This document contains no calculations or measurements, only machine-learned estimates of what each named method would give. Some random noise has been added.

Result for substitutional Ti paired with substitutional Be in Si-I, estimated HSE06 level, pair binding energy (neutral pair from neutral constituents, positive if bound): 1.48 eV.
Within the estimated HSE06 approximation, the Eb (positive if bound) for neutral pair from neutral constituents for the (Y_{Ge}–S_{Ge}) defect complex in α-germanium takes the value 2.6 eV.
Within estimated HSE06, the binding energy (positive if they attract) (between neutral defects) for the C-Pd pair (C_Si–Pd_Si) in elemental silicon comes to 0.4 eV.
We consider Mg on Si's site next to Ta on Si's site in zinc-blende SiGe (F-43m, an ordered alloy), for which the estimated HSE06 complex binding energy (energy cost of separating the pair) for neutral defects is 1.2 eV.
Our estimated HSE06 estimate of the binding energy for neutral defects (energy released on pairing) for the Hf–Cl complex (Hf$_{\mathrm{Ge}}$–Cl$_{\mathrm{i}}$) in diamond-cubic Ge (Fd$\bar{3}$m) is about 1.1 eV.
For a Cl interstitial defect next to a Pd interstitial defect in Ge, estimated HSE06 gives the E_bind (neutral pair from neutral constituents, energy cost of separating the pair) as 0.6 eV.
Density functional theory with estimated HSE06 puts the binding energy (positive means attraction) for neutral pair from neutral constituents for interstitial C next to interstitial Fe in diamond cubic Si (Fd-3m) at 1.46 eV.
Density functional theory with estimated HSE06 puts the binding energy (positive if they attract) (between neutral defects) for interstitial Cu next to interstitial Hf in diamond cubic Si (Fd-3m) at 0.73 eV.
